Estimates for ideal, clean interfaces

Compound, Method, Remark, Work of interfacial separation [J m⁻²]
tetragonal CuBSe₂ (101) covered by cubic Rb₂Se (110), ML-predicted r2SCAN+rVV10, -, 0.75
L12 ScRh₃ (111) covered by rock-salt LaBi (100), ML-predicted r2SCAN+rVV10, -, 2.29
orthorhombic BaMgF₄ (010) covered by hexagonal Co (0001), ML-predicted r2SCAN+rVV10, this method failed a lab check: work of separation, 0.37
α-SnWO₄ (010) covered by orthorhombic BaBr₂ (001), ML-predicted r2SCAN+rVV10, -, 0.25